# Approximate values from a learned model for real and hypothetical materials (not simulated directly)

Task: estimate the ML-r²SCAN+rVV10 result for monolayer SnS on a Zn (101̄0) electrode.
Answer: unrelaxed W_sep 0.52 J/m2

Q: What does ML-r²SCAN+rVV10 give for monolayer GeSe on a Ni (111) electrode?
A: The unrelaxed W_sep is 2.09 J/m2.

Q: What does ML-r²SCAN+rVV10 give for monolayer BiOCl on a VN (100) electrode?
A: The unrelaxed W_sep is 0.42 J/m2.

Q: What does ML-r²SCAN+rVV10 give for monolayer BiOI on a W (100) electrode?
A: The unrelaxed W_sep is 1.19 J/m2.

Task: estimate the ML-r²SCAN+rVV10 result for monolayer BiOCl on a TaN (110) electrode.
Answer: unrelaxed W_sep 2.50 J/m2

Q: What does ML-r²SCAN+rVV10 give for monolayer MoS2 on Bi(0001)?
A: The unrelaxed W_sep is 0.30 J/m2.

Task: estimate the ML-r²SCAN+rVV10 result for monolayer InSe on a Re (0001) electrode.
Answer: unrelaxed W_sep 2.33 J/m2

Q: What does ML-r²SCAN+rVV10 give for monolayer Bi₂Te₃ on a Sc (101̄0) electrode?
A: The unrelaxed W_sep is 4.61 J/m2.

Task: estimate the ML-r²SCAN+rVV10 result for monolayer Sb₂Te₃ on a NiAl (110) electrode.
Answer: unrelaxed W_sep 1.02 J/m2

Q: What does ML-r²SCAN+rVV10 give for monolayer BiOBr on a RuAl (110) electrode?
A: The unrelaxed W_sep is 0.51 J/m2.

Q: What does ML-r²SCAN+rVV10 give for monolayer WSSe (Se side down) on a PdTe₂ electrode?
A: The unrelaxed W_sep is 0.29 J/m2.

Task: estimate the ML-r²SCAN+rVV10 result for monolayer Bi₂Te₃ on a Mo (111) electrode.
Answer: unrelaxed W_sep 2.90 J/m2